Machine-learning estimates, not calculations

Within estimated r2SCAN+rVV10, Pb2O3(100) on top of AlAs(110) is found to have a W_sep of 1.61 J/m2.
Within estimated r2SCAN+rVV10, HoRh(100) on top of InSb(100) (remark: this method failed a lab check: work of separation) is found to have a W_sep of 2.93 J/m2.